Neural-network predictions

When S and Bi on each other's sites in LaBiCu2O2S2 (P4mm, No. 99) (charge: 0) is calculated with ML-r2SCAN meta-GGA, the formation energy of a pair of neighbouring anti-site defects is 4.75 eV. When Al and Si on each other's sites in Li4Al3Si3O12Cl (P-43n) (charge: 0) is calculated with ML-r2SCAN meta-GGA, the formation energy of a pair of neighbouring anti-site defects is 1.40 eV. We ran ML-r2SCAN+rVV10 on Nb and W on each other's sites in Nb2W2O11 (Cc) (charge: 0) and found that its formation energy of a pair of neighbouring anti-site defects is 0.56 eV. When Sr and La on each other's sites in La6SrSe12 (R-3) (charge: 0) is calculated with ML-r2SCAN meta-GGA, the formation energy of a pair of neighbouring anti-site defects is 0.19 eV. When Co and Si on each other's sites in CoSi2O2(PO4)2 (P4/mmm, No. 123) (charge: 0) is calculated with ML-r2SCAN+U, the formation energy of a pair of neighbouring anti-site defects is 2.85 eV. We ran ML-r2SCAN+U on Bi and Ni on each other's sites in BiNi2BAs2O10 (P21/m, No. 11) (charge: 0) and found that its formation energy of a pair of neighbouring anti-site defects is 2.20 eV. When Al and W on each other's sites in WGaAl4 (P6322, No. 182) (charge: 0) is calculated with ML-r2SCAN meta-GGA, the formation energy of a pair of neighbouring anti-site defects is 2.34 eV. We ran ML-r2SCAN meta-GGA on F and Zr on each other's sites in RbCdZrF7 (Cmcm, No. 63) (charge: 0) and found that its formation energy of a pair of neighbouring anti-site defects is 6.51 eV. When Ga and Co on each other's sites in GaCo3 (Pm-3m, No. 221) (charge: 0) is calculated with ML-r2SCAN meta-GGA, the formation energy of a pair of neighbouring anti-site defects is 0.48 eV. When Sb and Zr on each other's sites in ZrZnSb (F-43m, No. 216) (charge: 0) is calculated with ML-r2SCAN meta-GGA, the formation energy of a pair of neighbouring anti-site defects is 1.78 eV. When Zr and Mn on each other's sites in ZrTiMn11 (Imm2, No. 44) (charge: 0) is calculated with ML-r2SCAN meta-GGA, the formation energy of a pair of neighbouring anti-site defects is 0.81 eV. When V and Au on each other's sites in V6AuSi (C2/m) (charge: 0) is calculated with ML-r2SCAN meta-GGA, the formation energy of a pair of neighbouring anti-site defects is 0.24 eV. We ran ML-r2SCAN meta-GGA on Tl and Ta on each other's sites in Ge5TlTa4O15 (Cm, No. 8) (charge: 0) and found that its formation energy of a pair of neighbouring anti-site defects is 3.65 eV. We ran ML-r2SCAN meta-GGA on Ba and Sr on each other's sites in BaSrTa2O7 (Immm, No. 71) (charge: 0) and found that its formation energy of a pair of neighbouring anti-site defects is 0.38 eV. We ran ML-r2SCAN meta-GGA on Ti and Zr on each other's sites in ordered GeZr0.5Ti0.5O3 (P4mm, No. 99) (charge: 0) and found that its formation energy of a pair of neighbouring anti-site defects is -0.25 eV. When Mn and Ga on each other's sites in Ba2MnGa3Al4 (P-4m2) (charge: 0) is calculated with ML-r2SCAN meta-GGA, the formation energy of a pair of neighbouring anti-site defects is 0.14 eV.